Surrogate-model predictions

ML-predicted HSE06 run on 4H-SiC (P63mc), As on Si's site next to Bi on Si's site finished: neutral-state association energy = 1.33 eV
surrogate HSE06 run on hafnon (HfSiO4), Be on Si's site next to P on O's site finished: binding energy for E_F pinned at the conduction band's bottom = -0.96 eV
ML-HSE06 run on monoclinic Ga2O3, nearest-neighbour configuration of one K atom in an interstitial position and substitutional Si on the O site finished: pair binding energy for a Fermi level at mid-gap = -0.64 eV
ML-predicted HSE06 run on A-type La2O3, complex of Y substituting for La and a Be atom at an interstitial site finished: binding energy (positive if they attract) (between neutral defects) = 0.18 eV
ML-estimated HSE06 run on litharge-type SnO, B_Sn-Zn_Sn pair finished: pair binding energy (B_Sn(0) + Zn_Sn(0) → B_Sn–Zn_Sn(0)) = 0.44 eV
ML-estimated HSE06 run on MgO (Fm-3m), single Na atom replacing Mg in the first coordination shell of a single Be atom replacing Mg finished: E_B (neutral) = 0.96 eV
surrogate HSE06 hybrid DFT run on monoclinic HfO2 (P21/c), interstitial Co next to interstitial vanadium (V, which isn't a vacancy) finished: binding energy (> 0 is attractive) for Co_{i} (q = +1) + vanadium_{i} (q = 0) -> (Co_{i}–vanadium_{i}) (q = +1) = 0.52 eV
ML-predicted HSE06 run on zinc-blende GaSb, complex of an extra Be atom between lattice sites and the Cl interstitial at nearest-neighbour separation finished: association energy for Be_i(+2) + Cl_i(-1) → Be_i–Cl_i(+1) = 0.88 eV
ML-HSE06 run on crystalline InGaZnO4, with Ga and Zn ordered in rows, 1NN complex of one H atom in an interstitial position with the Si_Zn substitutional defect finished: Fermi-level-dependent binding energy at the valence band's top = -0.52 eV
surrogate HSE06 run on wurtzite GaN (P63mc), nearest-neighbor pair of interstitial O and an extra, interstitial N atom finished: complex binding energy for total charge +3 = 1.38 eV
ML-HSE06 run on rhombohedral LaAlO3 (R-3c), Al on La's site next to S on O's site finished: neutral binding energy = 0.99 eV
ML-predicted HSE06 run on zinc-blende SiGe, complex of an As atom occupying a Ge site and a V_Si vacancy, an ordered alloy finished: binding energy (attraction positive) for As_Ge(+1) + v_Si(-1) → As_Ge–v_Si(0) = 1.06 eV
estimated HSE06 run on bulk 2H-MoS2, complex of a Ge_Mo substitution and the molybdenum vacancy finished: binding energy of the complex formed via Ge_Mo(-2) + v_Mo(-1) → Ge_Mo–v_Mo(-3) = 0.15 eV
ML-estimated HSE06 run on bixbyite Sc2O3, In on Sc's site next to interstitial Sc finished: fixed-charge binding energy for In_Sc(0) + Sc_i(+3) → In_Sc–Sc_i(+3) = 0.28 eV
ML-estimated HSE06 run on beta-Si3N4 (P63/m), Br_N-Ca_Si complex finished: energy lowering upon pairing, Br_N(+2) + Ca_Si(-1) → Br_N–Ca_Si(+1) = 2.4 eV
estimated HSE06 run on zinc-blende CdTe (F-43m), substitutional Mn on the Cd sublattice paired with a H atom at an interstitial site finished: fixed-charge binding energy for Mn_Cd(-1) + H_i(+1) → Mn_Cd–H_i(0) = 0.88 eV
ML-estimated HSE06 run on wurtzite ZnO, N on O's site next to Y on Zn's site finished: pair binding energy for a Fermi level at the valence band's top = -1.36 eV
surrogate HSE06 run on bulk 2H-WSe2, Ca_W-Cd_W pair finished: complex binding energy with E_F at mid-gap = 0.54 eV
estimated HSE06 run on bixbyite In2O3 (Ia-3), Li interstitial beside an In vacancy finished: binding energy when E_F lies at the host's own trapped hole's level = 0.11 eV
ML-HSE06 run on cubic BAs (F-43m), silicon replacing an arsenic atom paired with a copper interstitial finished: complex binding energy for total charge 0 = 0.84 eV
ML-HSE06 run on alpha-Al2O3, single C atom replacing Al and a single Cu interstitial on neighbouring sites finished: pair binding energy at total charge +1 = 1.94 eV
ML-estimated HSE06 run on silicon, Pd-on-Si substitution paired with a single Ni interstitial at nearest-neighbour distance finished: charge-conserving binding energy for Pd_Si(+1) + Ni_i(0) → Pd_Si–Ni_i(+1) = 0.41 eV
ML-estimated HSE06 run on monoclinic ZrO2, vacancy on the Zr site next to an extra, interstitial N atom finished: binding energy (attraction positive) for v_Zr(-4) + N_i(-1) → v_Zr–N_i(-5) = 0.08 eV
ML-estimated HSE06 run on Si2N2O (Cmc21), Al_Si-Co_i complex finished: energy released by the reaction Al_Si(-1) + Co_i(+2) → Al_Si–Co_i(+1) = 2 eV
surrogate HSE06 run on quartz-type GeO2, P on Ge's site next to interstitial Fe finished: pair binding energy for a Fermi level at the host's own trapped hole's level = -1.35 eV
ML-HSE06 run on 2H-AlN, Zr-on-Al substitution as a nearest neighbour of K at an interstitial site finished: binding energy (positive if they attract) (Zr_Al(0) + K_i(+1) → Zr_Al–K_i(+1)) = 0.38 eV
ML-HSE06 run on C (Fd-3m), complex of Al on the C site and Se in place of one C atom finished: pair binding energy (Al_C(-1) + Se_C(+2) → Al_C–Se_C(+1)) = 2.48 eV
surrogate DFT-HSE06 run on diamond-cubic Ge (Fd-3m, cubic), pair made of the vacancy and interstitial vanadium finished: binding energy (EF at the VBM, isolated defects minus complex) = 2.06 eV
ML-HSE06 run on zinc-blende GaAs (F-43m), Fe_Ga-Sc_Ga pair finished: binding energy (positive if they attract) (between neutral defects) = 0.06 eV
ML-estimated HSE06 run on zircon (ZrSiO4), single S atom replacing O and Cd occupying one Zr site on neighbouring sites finished: binding energy of the complex formed via Cd_Zr(0) + S_O(+4) → Cd_Zr–S_O(+4) = 3.28 eV
ML-predicted HSE06 run on rutile SnO2 (P42/mnm), nearest-neighbor pair of an extra, interstitial beryllium atom and tungsten replacing a tin atom finished: charge-conserving binding energy for W_Sn(0) + Be_i(+2) + e⁻ → W_Sn–Be_i(+1) = 0.5 eV
surrogate HSE06 run on zinc-blende ZnTe, Mg substituting for Zn and the F_i defect on neighbouring sites finished: energy released by the reaction Mg_Zn(0) + F_i(+1) → Mg_Zn–F_i(+1) = 0.23 eV